ML-r²SCAN+rVV10 predicts that La2H4S [R-3m] has an ω_max of 1230 1/cm.
ML-r²SCAN+rVV10 predicts that C14H22Cu3O16S2 [P-1] has a speed of longitudinal sound waves of 4.00 km s⁻¹.
ML-r²SCAN+rVV10 predicts that CaGeNaS3 [Cmcm] has a cohesive energy including spin-orbit coupling of 4.07 eV atom⁻¹.
ML-hybrid DFT (HSE06) predicts that F6MoNi [R-3] has a predicted minimum direct band gap of 2.45 eV.
ML-DFT (r2SCAN) gives calcium dihydride [P42/mnm] (calculated at 300 K) a heat-capacity-weighted anharmonic linewidth-to-frequency ratio in percent of 1.91.
ML-r²SCAN+rVV10 predicts that Cr2PdTe [I4/mmm] has a specific heat capacity at constant volume cV (T = 298 K) of 0.281 J/(g K).
ML-r²SCAN+U and HSE06 gives Cu8Fe2O5(AsO4)4 [C2] a maximum clamped-film piezoelectric constant e31,f of 0.187 C/m².
ML-DFT (r2SCAN) gives ErFO3Se [P21/c] a sub-bandgap reflectance of 0.089.